Surrogate-model predictions

KI (100) grown on Bi2SiO5 (100)
functional: ML-r2SCAN+rVV10
work per unit area to separate the interface into two free surfaces: 0.45 J m-2

WN (0001) grown on Pt3Ge2 (100)
functional: ML-r2SCAN+rVV10
work per unit area to separate the interface into two free surfaces: 4.34 J m-2

P6422 TaSi2(10-10) on I4/mcm Mo5Si3(100)
functional: ML-r2SCAN+rVV10
work per unit area to separate the interface into two free surfaces: 4.56 J m-2

TaRu (101) grown on PaIr3 (111)
functional: ML-r2SCAN+rVV10
work per unit area to separate the interface into two free surfaces: 4.67 J m-2

Fm-3m Yb(111) on Pnma Ca3AsN(100)
functional: ML-r2SCAN+rVV10
remark: this method failed a lab check: work of separation
work per unit area to separate the interface into two free surfaces: 0.95 J m-2

Al(111) on Nb2C(01−11) (anti-CdI2 structure)
functional: ML-r2SCAN+rVV10
remark: this method has passed no lab check, and failed one on pairs that react
reversible work per unit area to separate the interface into two free surfaces: 3.07 J m-2

Nb2Se (100) grown on Si (111)
functional: ML-r2SCAN+rVV10
remark: this method failed a lab check: work of separation
work per unit area to separate the interface into two free surfaces: 2.03 J m-2

Rh (001)/B-terminated VB2 (0001) (aluminium diboride type) stack
functional: ML-r2SCAN+rVV10
remark: this method has passed no lab check, and failed one on pairs that react
reversible work per unit area to separate the interface into two free surfaces: 5.28 J m-2

SrCu2O2 (100) grown on PbO (100)
functional: ML-r2SCAN+rVV10
work per unit area to separate the interface into two free surfaces: 0.56 J m-2

Li (110)/Li3PO4 (110) (lithiophosphate type) stack
functional: ML-r2SCAN+rVV10
remark: this method failed a lab check: a work of adhesion's change between two substrates
reversible work per unit area to separate the interface into two free surfaces: 0.72 J m-2

NdCd (100) grown on AgBr (100)
functional: ML-r2SCAN+rVV10
remark: this method failed a lab check: work of separation
work per unit area to separate the interface into two free surfaces: 2 J m-2

Re (10-10) grown on CaMg2Sb2 (0001)
functional: ML-r2SCAN+rVV10
remark: this method failed a lab check: work of separation
work per unit area to separate the interface into two free surfaces: 1.96 J m-2

Si2N2O (110) grown on SnSe (100) (Pnma)
functional: ML-r2SCAN+rVV10
work per unit area to separate the interface into two free surfaces: 1.06 J m-2

TbHg (110) grown on ScNbO4 (010)
functional: ML-r2SCAN+rVV10
remark: this method failed a lab check: work of separation
work per unit area to separate the interface into two free surfaces: 1.58 J m-2

hexagonal ZnS (10-10) grown on Cu2CdSiS4 (010)
functional: ML-r2SCAN+rVV10
work per unit area to separate the interface into two free surfaces: 0.56 J m-2

CeO2 (110) grown on rhombohedral InSe (0001)
functional: ML-r2SCAN+rVV10
work per unit area to separate the interface into two free surfaces: 0.34 J m-2